All results below come from a machine-learned surrogate that estimates what the named method would give; none is a calculation or measurement. Some random noise has been added.

Checked the ML-DFT-HSE06 binding energy for neutral pair from neutral constituents (> 0 is attractive) for N on O's site next to Ti on Be's site in wurtzite BeO (P63mc) and got about 7.2 eV.
For the complex binding energy (neutral defects, > 0 is attractive) of the W<sub>Ga</sub>–Ta<sub>i</sub> center in GaSb, ML-DFT-HSE06 yields about 1.9 eV.
For Al-site Na adjacent to an Al vacancy in zinc blende AlAs (F-43m), we find the ML-DFT-HSE06 binding energy (positive if they attract) (between neutral defects) to be 1.44 eV.
Checked the ML-DFT-HSE06 binding energy (positive if they attract) (between neutral defects) for the S interstitial complexed with the Ti interstitial in aluminum arsenide and got 1.76 eV.
ML-DFT-HSE06 puts the association energy (energy cost of separating the pair) for neutral defects for the Ta_B-F_i associate in zinc-blende BAs at about 3.0 eV.
As for monolayer MoS2 with a single Y atom replacing Mo sitting right next to the V_Mo defect, the neutral-pair binding energy (positive when the pair is more stable than its separate neutral parts) with ML-DFT-HSE06 comes out at about 1.31 eV.
The ML-DFT-HSE06 data give the E_bind (neutral defects, energy cost of separating the pair) for a vacancy of La next to interstitial Mo in hexagonal La2O3 (P-3m1) as 6.39 eV.
For the binding energy (positive if they attract) (between neutral defects) for Se on O's site next to interstitial Cu in wurtzite BeO (P63mc), the ML-DFT-HSE06 value is 0.3 eV.
With ML-DFT-HSE06, the association energy for neutral defects (positive if bound) for an oxygen-site vacancy next to interstitial sulfur in C-type Y$_{2}$O$_{3}$ is about 7.7 eV.
The entry for interstitial B next to interstitial Pd in ceria (CeO2) (Fm-3m) records the ML-DFT-HSE06 binding energy E_b (neutral defects, > 0 is attractive) as 0.31 eV.
The predicted binding energy (neutral pair relative to its separate neutral parts, positive if bound) for a single Zn adatom paired with vanadium substituting for Mo at nearest-neighbour distance in monolayer MoSe2, using ML-DFT-HSE06, is about 1.4 eV.
In this work, the neutral-pair binding energy for Bi on the S sublattice and a single Fe atom replacing Mo on neighbouring sites in monolayer MoS2 at the ML-DFT-HSE06 level is about 1.4 eV.
For the complex binding energy for neutral pair from neutral constituents (isolated defects minus complex) of N incorporated on the As sublattice adjacent to a Ta interstitial (N_As–Ta_i) in zinc-blende aluminum arsenide (F-43m), ML-DFT-HSE06 yields 1.1 eV.
For the E_bind (neutral defects, isolated defects minus complex) of the Mo_{Cd}–As_{Cd} complex in cubic cadmium(II) telluride, ML-DFT-HSE06 yields about 0.56 eV.
ML-DFT-HSE06 puts the E_b (neutral pair from neutral constituents, energy released on pairing) for Au on Ga's site next to Li on Ga's site in β-Ga2O3 (C2/m) at 1.3 eV.
For the Na–Nb complex (Na_In–Nbᵢ) in zinc blende indium phosphide (F4̄3m, no. 216), the ML-DFT-HSE06 binding energy (positive if they attract) (between neutral defects) is 2.5 eV.
